Rough figures, taken from calculations and perturbed at random

With approximate HSE06, we obtain for the nearest-neighbour configuration of F substituting for O and the Al-on-Hf substitution in monoclinic HfO2 a E_B (neutral) of 5.6 eV.

With approximate HSE06, we obtain for the H_i defect immediately neighbouring the V_Al defect in wurtzite AlN (remark: v_Al can rearrange into a lower defect) a binding energy (attraction positive) for v_Al(-2) + H_i(+1) → v_Al–H_i(-1) of 4.36 eV.

Calculations on fluorine at an oxygen site paired with gallium in place of one aluminum atom in α-Al2O3 with approximate HSE06 yield a binding energy with pair and constituents neutral of 1.78 eV.

Calculations on the first-neighbour pair formed by an extra N atom between lattice sites and an interstitial H atom in wurtzite GaN with approximate HSE06 yield a charge-neutral pair binding energy of 3.49 eV.

Calculations on a nearest-neighbor pair of P substituting for Si and a N_C substitution in 3C-SiC (F-43m) with approximate HSE06 yield a stabilization energy of the pair in N_C(+1) + P_Si(+1) → N_C–P_Si(+2) of -0.9 eV.

With approximate HSE06, we obtain for the nearest-neighbour configuration of O at an interstitial site and Sn occupying one Si site in α-quartz SiO2 a complex binding energy, Sn_Si(0) + O_i(+1) + h⁺ → Sn_Si–O_i(+2) of 1.49 eV.

With approximate HSE06, we obtain for a Ga atom occupying a Si site paired with P substituting for Si in zinc-blende SiGe (F-43m) (an ordered alloy) (remark: Ga_Si–P_Si(0) can rearrange into a lower defect; P_Si(+1) can rearrange into a lower defect) a binding energy evaluated at the conduction band's bottom of 0.14 eV.